Estimated by a model fitted to DFT

estimated r2SCAN+rVV10 gives Si2N2O(110) covered by InBO3(10-11) a work per unit area to separate the interface into two free surfaces of 2 J/m².
estimated r2SCAN+rVV10 gives BeSe(110) covered by Sr2SnS4(010) a work per unit area to separate the interface into two free surfaces of 0.5 J/m².
estimated r2SCAN+rVV10 predicts that orthorhombic CsPbBr3(010) covered by Mo(110) (remark: this method failed a lab check: work of separation) has a work per unit area to separate the interface into two free surfaces of 1.4 J/m².
estimated r2SCAN+rVV10 predicts that ThN(100) covered by Sc2C(10-10) has a work per unit area to separate the interface into two free surfaces of 1.7 J/m².
estimated r2SCAN+rVV10 predicts that Sc2Si2O7(110) covered by TlInS2(0001) has a work per unit area to separate the interface into two free surfaces of 0.2 J/m².
estimated r2SCAN+rVV10 predicts that YGe(001) covered by AuZn(110) has a work per unit area to separate the interface into two free surfaces of 2.1 J/m².
estimated r2SCAN+rVV10 gives KrF2(112) covered by ZrN(100) (remark: this method failed a lab check: work of separation) a work per unit area to separate the interface into two free surfaces of 5.3 J/m².
estimated r2SCAN+rVV10 predicts that PtSi(100) covered by Fe(111) has a work per unit area to separate the interface into two free surfaces of 4.3 J/m².
estimated r2SCAN+rVV10 gives Sb2Te2Se(0001) covered by Nb3Te4(10-10) (remark: this method failed a lab check: work of separation) a work per unit area to separate the interface into two free surfaces of 0.7 J/m².
estimated r2SCAN+rVV10 predicts that Fd-3m ZrW2(111) on Fm-3m Ni(111) has a work per unit area to separate the interface into two free surfaces of 5.1 J/m².
estimated r2SCAN+rVV10 gives PrB6(111) covered by TaN(11-20) (P-6m2) a work per unit area to separate the interface into two free surfaces of 3.1 J/m².
estimated r2SCAN+rVV10 predicts that PtCoO2(0001) covered by PdTe2(0001) has a work per unit area to separate the interface into two free surfaces of 3.4 J/m².
estimated r2SCAN+rVV10 gives PbS(110) covered by Ba2ZnN2(001) a work per unit area to separate the interface into two free surfaces of 0.9 J/m².
estimated r2SCAN+rVV10 predicts that Im-3m Mo(110) on I-42m NiSi3P4(102) (remark: this method failed a lab check: work of separation) has a work per unit area to separate the interface into two free surfaces of 3.3 J/m².
estimated r2SCAN+rVV10 gives R-3m Y2C(0001) on 6H SiC(0001)A (remark: this method failed a lab check: work of separation) a work per unit area to separate the interface into two free surfaces of 3.6 J/m².
estimated r2SCAN+rVV10 gives I4/mcm W2B(101) on Ia-3 Gd2O3(110) (remark: this method failed a lab check: work of separation) a work per unit area to separate the interface into two free surfaces of 2.8 J/m².
estimated r2SCAN+rVV10 gives SiTe2(0001) covered by ScGe(111) a work per unit area to separate the interface into two free surfaces of 1.1 J/m².
estimated r2SCAN+rVV10 gives P63/mmc LaSeF(10-12) on P63/m Si3N4(10-10) a work per unit area to separate the interface into two free surfaces of 1.7 J/m².
estimated r2SCAN+rVV10 gives Ag2SiS3(001) covered by CdTe(110) a work per unit area to separate the interface into two free surfaces of 0.3 J/m².
estimated r2SCAN+rVV10 predicts that P63/mmc Lu(10-10) on Fm-3m Al(100) has a work per unit area to separate the interface into two free surfaces of 2.9 J/m².
estimated r2SCAN+rVV10 gives RuSe2(100) covered by PrOI(001) a work per unit area to separate the interface into two free surfaces of 0.6 J/m².
estimated r2SCAN+rVV10 gives P6/mmm NbB2(0001) on P-62m SrAs(10-10) (remark: this method failed a lab check: work of separation) a work per unit area to separate the interface into two free surfaces of 2.4 J/m².
estimated r2SCAN+rVV10 gives an Al3Sc(111)/Li3PO4(010) stack (remark: this method failed a lab check: a work of adhesion's change between two substrates) a reversible work per unit area to separate the interface into two free surfaces of 0.9 J/m².
estimated r2SCAN+rVV10 gives P-4m2 AlGaAs2(100) [zincblende (110)] on Fd-3m MgAl2O4(110) a work per unit area to separate the interface into two free surfaces of 1.6 J/m².
estimated r2SCAN+rVV10 predicts that ZrN(100) covered by Sc3InN(100) has a work per unit area to separate the interface into two free surfaces of 3.9 J/m².
estimated r2SCAN+rVV10 predicts that TaRu(110) covered by V2GaC(0001) has a work per unit area to separate the interface into two free surfaces of 5.4 J/m².
estimated r2SCAN+rVV10 gives P63/mcm Mn5Ge3(10-10) on Fd-3m C(110) (remark: this method failed a lab check: work of separation) a work per unit area to separate the interface into two free surfaces of 3.5 J/m².
estimated r2SCAN+rVV10 predicts that CoSi2(110) covered by Ti3B4(001) has a work per unit area to separate the interface into two free surfaces of 3.7 J/m².
estimated r2SCAN+rVV10 predicts that Ga(111) covered by Pd(100) has a work per unit area to separate the interface into two free surfaces of 4.2 J/m².
estimated r2SCAN+rVV10 gives AgMg(110) on Si-ended V3Si(111) (A15 structure) (remark: this method has passed no lab check, and failed one on pairs that react) a reversible work per unit area to separate the interface into two free surfaces of 2.3 J/m².
estimated r2SCAN+rVV10 predicts that CrB(010) covered by TiN(100) has a work per unit area to separate the interface into two free surfaces of 5.6 J/m².
estimated r2SCAN+rVV10 predicts that KN3(112) covered by LaTe(100) (remark: this method failed a lab check: work of separation) has a work per unit area to separate the interface into two free surfaces of 0.6 J/m².